These calculated values have been blurred a little, so none is exact

compound	system	functional	binding energy (positive if they attract) (Ti_Si(0) + v_C(+2) → Ti_Si–v_C(+2)) [eV]
4H-carborundum	(v_C–Ti_Si) defect complex	approximate hybrid DFT (HSE06)	1.06